At the ML-DFT-r2SCAN level, BaSi (Pnma) shows a plasmonic quality factor −ε_1/ε_2 at 633 nm of 0.01.
At the ML-DFT-r2SCAN level, Y6Ag5Zn (Cmmm) shows a plasmonic quality factor −ε_1/ε_2 at 633 nm of 0.45.
According to ML-DFT-r2SCAN, orthorhombic lanthanum gold germanide (La4AuGe) (No. 62) has a plasmonic quality factor −ε_1/ε_2 at 633 nm of 0.24.
According to ML-DFT-r2SCAN, orthorhombic ruthenium iridium telluride (Ru3IrTe8) (No. 62) has a plasmonic quality factor −ε_1/ε_2 at 633 nm of 0.02.
At the ML-DFT-r2SCAN level, ScCrPd14 (P4/mmm) shows a plasmonic quality factor −ε_1/ε_2 at 633 nm of 0.58.
At the ML-r2SCAN+rVV10 level, AgPdTe4 (P4/nmm) shows a plasmonic quality factor −ε_1/ε_2 at 633 nm of 1.08.
At the ML-DFT-r2SCAN level, tetragonal ordered Zr2In0.5Ga0.5 (No. 124) shows a plasmonic quality factor −ε_1/ε_2 at 633 nm of 0.04.
At the ML-DFT-r2SCAN level, cubic Zr3Cu2Ag intermetallic (No. 227) shows a plasmonic quality factor −ε_1/ε_2 at 633 nm of 0.42.
According to ML-DFT-r2SCAN, monoclinic Ag2Pt intermetallic (No. 8) has a plasmonic quality factor −ε_1/ε_2 at 633 nm of 0.53.
According to ML-DFT-r2SCAN, orthorhombic iridium indium germanide (Ir3InGe) (No. 59) has a plasmonic quality factor −ε_1/ε_2 at 633 nm of 0.11.
According to ML-DFT-r2SCAN, La2Pd3Ge5 (Ibam) has a plasmonic quality factor −ε_1/ε_2 at 633 nm of 0.06.
At the ML-DFT-r2SCAN level, tetragonal La5Au4Bi intermetallic (No. 123) shows a plasmonic quality factor −ε_1/ε_2 at 633 nm of 0.25.
According to ML-DFT-r2SCAN, tetragonal Pd2ZnAl3 intermetallic (No. 123) has a plasmonic quality factor −ε_1/ε_2 at 633 nm of 0.50.
At the ML-r2SCAN+rVV10 level, Y4ZnBr3 (Cmmm) shows a plasmonic quality factor −ε_1/ε_2 at 633 nm of 0.06.
At the ML-DFT-r2SCAN level, orthorhombic yttrium iron nickel sulfide (Y6FeNi3S7) (No. 72) shows a plasmonic quality factor −ε_1/ε_2 at 633 nm of 0.00.
According to ML-DFT-r2SCAN, Ag8Ni3In2 (Cmmm) has a plasmonic quality factor −ε_1/ε_2 at 633 nm of 0.60.
At the ML-DFT-r2SCAN level, LiTi5N6 (C2/m) shows a plasmonic quality factor −ε_1/ε_2 at 633 nm of 0.10.
According to ML-DFT-r2SCAN, orthorhombic Sr4Zn3Au intermetallic (No. 25) has a plasmonic quality factor −ε_1/ε_2 at 633 nm of 1.22.
At the ML-DFT-r2SCAN level, tetragonal Mo4SiP (No. 124) shows a plasmonic quality factor −ε_1/ε_2 at 633 nm of 0.03.
According to ML-DFT-r2SCAN, monoclinic Li6Ti2Sb15Te5O8 (No. 5) has a plasmonic quality factor −ε_1/ε_2 at 633 nm of 0.00.
At the ML-DFT-r2SCAN level, hexagonal ErCdGa intermetallic (No. 189) shows a plasmonic quality factor −ε_1/ε_2 at 633 nm of 0.00.
According to ML-DFT-r2SCAN, hexagonal LaMg4Ag intermetallic (No. 189) has a plasmonic quality factor −ε_1/ε_2 at 633 nm of 0.71.
According to ML-DFT-r2SCAN, monoclinic La3RhPd intermetallic (No. 14) has a plasmonic quality factor −ε_1/ε_2 at 633 nm of 0.14.
According to ML-DFT-r2SCAN, trigonal hafnium nitride (Hf12N13) (No. 157) has a plasmonic quality factor −ε_1/ε_2 at 633 nm of 0.95.
At the ML-r2SCAN+rVV10 level, monoclinic calcium terbium selenide (CaTb5Se6) (No. 12) shows a plasmonic quality factor −ε_1/ε_2 at 633 nm of 2.12.
At the ML-DFT-r2SCAN level, orthorhombic magnesium nickel germanide (Mg3Ni2Ge3) (No. 63) shows a plasmonic quality factor −ε_1/ε_2 at 633 nm of 0.16.
According to ML-DFT-r2SCAN, orthorhombic gadolinium nickel silicide (GdNi5Si3) (No. 62) has a plasmonic quality factor −ε_1/ε_2 at 633 nm of 0.13.
At the ML-DFT-r2SCAN level, CoNi5As (P4/mmm) shows a plasmonic quality factor −ε_1/ε_2 at 633 nm of 0.44.
At the ML-DFT-r2SCAN level, orthorhombic ordered Sr0.4Ca0.6 (No. 71) shows a plasmonic quality factor −ε_1/ε_2 at 633 nm of 1.73.
At the ML-DFT-r2SCAN level, CoPtBe2 (Fm-3m) shows a plasmonic quality factor −ε_1/ε_2 at 633 nm of 0.37.
According to ML-DFT-r2SCAN, cubic Ca4In3Fe4Si8Pd (No. 225) has a plasmonic quality factor −ε_1/ε_2 at 633 nm of 0.02.
According to ML-r2SCAN+rVV10, tetragonal Pb5Po2Te2 (No. 129) has a plasmonic quality factor −ε_1/ε_2 at 633 nm of 0.07.